Surrogate-model predictions

At the ML-HSE06 level, a nearest-neighbor pair of a Mn_i interstitial and a S atom occupying a C site in 4H-SiC shows a pair binding energy (S_C(+2) + Mn_i(+2) → S_C–Mn_i(+4)) of -2.21 eV. At the ML-HSE06 level, the Co_i defect directly beside the B-on-Hf substitution in polar orthorhombic HfO2 shows a binding energy (positive if they attract) (B_Hf(-1) + Co_i(0) → B_Hf–Co_i(-1)) of 1.5 eV.